{"formula": "cubic TiMn2Rh (211)", "sg": "#225", "xc": "ML-r2SCAN meta-GGA", "r²SCAN adsorption energy of NH3 [eV]": -1.11}
{"formula": "tetragonal MnFe5Ge2 (101)", "sg": "#139", "xc": "ML-r2SCAN meta-GGA", "r²SCAN adsorption energy of H [eV]": -0.83}
{"formula": "tetragonal Ba4RuO6 (103)", "sg": "#139", "xc": "ML-r2SCAN meta-GGA", "r²SCAN adsorption energy of NH3 [eV]": -0.91}
{"formula": "orthorhombic Hf11Bi8 (100)", "sg": "#62", "xc": "an ML model of the study of adsorption in HSE06 (starting from r2SCAN's structures)", "OH adsorption energy (HSE06) [eV]": -2.27}
{"formula": "hexagonal TaVB4 (21-32)", "sg": "#191", "xc": "ML-r2SCAN meta-GGA", "r²SCAN adsorption energy of NH3 [eV]": -1.30}
{"formula": "TaZr3N4", "sg": "R-3m", "case": "(10-14) surface", "xc": "ML-RPBE", "RPBE adsorption energy of CO [eV]": -1.06}
{"formula": "Ti2SbPd3Au4", "sg": "Pm", "case": "(10-2) surface", "xc": "ML-RPBE", "RPBE adsorption energy of H [eV]": -0.14}
{"formula": "trigonal TlNO3 (11-20)", "sg": "#144", "xc": "an ML model of the study of adsorption in HSE06 (starting from r2SCAN's structures)", "OH adsorption energy (HSE06) [eV]": 2.16}
{"formula": "cubic ZrC (100)", "sg": "#225", "xc": "ML-RPBE", "RPBE adsorption energy of Cl [eV]": -0.81}
{"formula": "orthorhombic MgIn6WN7 (001)", "sg": "#51", "xc": "ML-RPBE", "RPBE adsorption energy of O [eV]": 0.56}
{"formula": "HfNbSn", "sg": "Pnma", "case": "(210) surface", "xc": "ML-RPBE", "RPBE adsorption energy of CO [eV]": -2.24}
{"formula": "Y2MnPdC", "sg": "P4/mmm", "case": "(102) surface", "xc": "an ML model of the study of adsorption in HSE06+D4 (starting from r2SCAN's structures)", "chlorine adsorption energy E_ads at the HSE06-D4 level [eV]": -3.01}